{"formula": "fluorite thorium dioxide(331) surface", "case": "from the bulk band edges", "xc": "ML-DFT-HSE06", "ionization energy [eV]": 6.17}
{"formula": "NdOPZn(100) surface", "sg": "P4/nmm", "case": "from the bulk band edges", "xc": "ML-DFT-r2SCAN", "remark": "4f levels left out", "ionization energy [eV]": 4.03}
{"formula": "CdH6O12Pb3Zn2(30-2) surface", "sg": "P2_1/c", "case": "from the bulk band edges", "xc": "ML-r²SCAN+rVV10", "ionization energy [eV]": 6.61}
{"formula": "Fe15P64Zr(201) surface", "sg": "C2", "case": "from the bulk band edges", "xc": "ML-DFT-r2SCAN", "ionization energy [eV]": 5.28}
{"formula": "F6GaGeIn(01-11) surface", "sg": "P3m1", "case": "from the bulk band edges", "xc": "ML-DFT-HSE06", "ionization energy [eV]": 6.70}
{"formula": "CuMn4O17SnSr6(100) surface", "sg": "P1", "case": "from the bulk band edges", "xc": "ML-r²SCAN+U", "ionization energy [eV]": 5.81}
{"formula": "Ba3O6Sc2(101) surface", "sg": "I4/mmm", "case": "from the bulk band edges", "xc": "ML-DFT-r2SCAN", "ionization energy [eV]": 4.14}
{"formula": "ordered CdBr1.5Cl0.5(001) surface", "sg": "Pm", "case": "from the bulk band edges", "xc": "ML-DFT-HSE06", "ionization energy [eV]": 7.95}